Estimated by a model fitted to DFT

| formula | space group | case | functional | migration barrier [eV] |
|---|---|---|---|---|
| rhombohedral YOF | R-3m, no. 166 | vacancy-mediated Mn diffusion on the Y sublattice, rhombohedral, singly negative | ML-DFT-HSE06 | 3.38 |
| ZrO2 | P42/nmc | Fe migration by the interstitial mechanism, tetragonal, charge +3 | estimated DFT-r2SCAN | 2.22 |
| tetragonal ZrSiO4 | I41/amd, no. 141 | interstitial Ga diffusion, zircon-type, singly positive | surrogate DFT-HSE06 | 0.25 |
| cubic GaP | F-43m, no. 216 | interstitial Si diffusion, zinc-blende, net charge 0 | estimated DFT-r2SCAN | 0.8 |
| cubic TiC | Fm-3m, no. 225 | vacancy-mediated In diffusion on the C sublattice, rock-salt | estimated DFT-r2SCAN | 5.75 |
| Si3N4 | P63/m | Re migration by the interstitial mechanism, β-phase, charge +1 | ML-estimated DFT-r2SCAN | 0.9 |
| hexagonal MoS2 | P63/mmc, no. 194 | interstitial W diffusion, bulk 2H, net charge +6 | surrogate DFT-r2SCAN | 1.56 |
| rhombohedral Al2O3 | R-3c, no. 167 | interstitial W diffusion, corundum, triply positive | estimated DFT-HSE06 | 3.55 |
| ZnO | P63mc | As migration by the interstitial mechanism, wurtzite, charge +1 | ML-estimated DFT-r2SCAN | 0.79 |
| GaSb | F-43m | Be migration by the interstitial mechanism, zinc-blende, charge +2 | ML-predicted DFT-HSE06 | 0.6 |
| rhombohedral AlLaO3 | R-3c, no. 167 | interstitial Ga diffusion, rhombohedral, triply positive | estimated DFT-HSE06 | 0.88 |
| cubic InP | F-43m, no. 216 | interstitial Nb diffusion, zinc-blende, net charge +4 | estimated DFT-HSE06 | 2.13 |